Rough figures, taken from calculations and perturbed at random

{"compound": "rutile germania", "space_group": "P42/mnm, No. 136", "system": "aluminum–gallium complex (Al_{Ge}–Ga_{Ge})", "method": "approximate DFT-HSE06", "binding energy of the complex (neutral pair from neutral constituents, isolated defects minus complex) [eV]": 0.17}
{"compound": "silicon", "system": "sulfur–chlorine complex (S_{Si}–Cl_{i})", "method": "approximate DFT-HSE06", "binding energy of the complex (S_{Si}^× + Cl_{i}^× -> (S_{Si}-Cl_{i})^×, isolated defects minus complex) [eV]": 2.07}
{"compound": "monoclinic zirconium dioxide", "system": "nitrogen–tantalum complex (N_{O}–Ta_{Zr})", "method": "approximate DFT-HSE06", "binding energy of the complex (neutral pair from neutral constituents, isolated defects minus complex) [eV]": 3.45}
{"compound": "gallium(III) nitride", "system": "manganese–gallium complex (Mn_{Ga}–Ga_{i})", "method": "approximate DFT-HSE06", "remark": "Mn_Ga–Ga_i(+1) has rearranged away from the named sites; Mn_Ga–Ga_i(0) has rearranged away from the named sites; at or just beyond a band edge in HSE06", "(+1/0) CTL below the CBM [eV]": -0.54}
{"compound": "orthorhombic disilicon dinitride oxide", "system": "tantalum diffusing interstitially, +2 charge state, unpaired electrons: 3", "method": "approximate DFT-r2SCAN", "migration barrier E_m in the [0 0 1] direction [eV]": 0.67}
{"compound": "IGZO", "space_group": "P2/m, No. 10", "system": "tungsten–oxygen complex (W_{In}–O_{i}), ordered alloy", "method": "approximate DFT-HSE06", "remark": "W_In(+3) may not be converged", "binding energy of the complex (W_{In}^••• + O_{i}^× -> (W_{In}-O_{i})^•••, isolated defects minus complex) [eV]": 0.06}
{"compound": "ferroelectric orthorhombic hafnia", "system": "vacancy–vacancy complex (V_{Hf}–V_{O})", "method": "approximate DFT-HSE06", "remark": "the host may rearrange around v_Hf–v_O(+1); the host may rearrange around v_Hf(-1); v_Hf can rearrange into a lower defect", "binding energy of the complex (V_{Hf}′ + V_{O}^•• -> (V_{Hf}-V_{O})^•, isolated defects minus complex) [eV]": 1.69}
{"compound": "wurtzite AlN", "space_group": "P63mc", "system": "Zn on Al's site next to a vacancy of N", "method": "approximate DFT-HSE06", "(-1/-2) CTL above the VBM [eV]": 5.64}
{"compound": "alpha-aluminum oxide", "space_group": "R-3c, No. 167", "system": "carbon–lanthanum complex (C_{Al}–La_{Al})", "method": "approximate DFT-HSE06", "remark": "C_Al–La_Al(+3) may not be converged; the host may rearrange around C_Al–La_Al(+3)", "(+3/+2) CTL above the VBM [eV]": -0.68}
{"compound": "diamond (carbon)", "system": "sulfur–vacancy complex (S_{C}–V_{C})", "method": "approximate DFT-HSE06", "binding energy of the complex (neutral pair from neutral constituents, isolated defects minus complex) [eV]": 10.56}
{"compound": "β-gallium(III) oxide", "system": "indium–vacancy complex (In_{Ga}–V_{O})", "method": "approximate DFT-HSE06", "binding energy of the complex (neutral pair from neutral constituents, isolated defects minus complex) [eV]": 0.41}
{"compound": "tungstenite (tungsten disulphide)", "space_group": "P63/mmc, No. 194", "system": "molybdenum–vacancy complex (Mo_{W}–V_{S})", "method": "approximate DFT-HSE06", "binding energy of the complex (E_F at midgap, isolated defects minus complex) [eV]": 0.02}